crystal & space group & case & functional & remark & result \\
\hline
C22H16N2 & P-1 & (100) surface & ML-r2SCAN+rVV10 & - & VBM depth below vacuum 4.9 eV \\
Ta3VO8 & Cm & - & ML-HSE & - & predicted bandgap energy 0.5 eV \\
a-ZrO$_2$ covered by Mo$_3$Ir & - & - & ML-r²SCAN & a learned potential made the glass; this method failed a lab check & Φ$_m$,eff 4.1 eV \\
Sr2Fe2As3B & I4/m & - & ML-r²SCAN & - & predicted bandgap energy 0.0 eV \\
rhombohedral Co$_2$MoSnO$_6$ & R3 & for T = 300 K & ML-r2SCAN+U & - & κ$_L$ (isotopically pure) 9 W/(m·K) \\
LaHgO2Cl & P21/m & - & ML-r²SCAN & - & predicted bandgap energy 3.1 eV \\
orthorhombic K$_2$YbMoO$_4$(AsO$_4$) & Ibca & - & ML-r²SCAN & - & hole mass 25 m_e \\
monoclinic C$_{26}$H$_{26}$F$_2$O$_2$Ti & C2 & - & ML-r2SCAN+rVV10 & - & predicted bandgap energy 2.8 eV \\
KMnBr3 & P63cm & - & ML-r2SCAN+U+rVV10 & - & CBM effective mass 9 m_e \\
monoclinic BeCdIn$_2$P$_8$ & C2 & - & ML-HSE & - & predicted bandgap energy 1.8 eV \\
monoclinic CuCo$_2$O$_4$ & P2$_1$/c & - & ML-r2SCAN+U & - & predicted bandgap energy 1.2 eV \\
InGaP$_2$(001)–PdPb$_2$ interface & - & - & ML-r²SCAN & - & interfacial energy per unit area (γ$_{int}$) 0.6 J m⁻² \\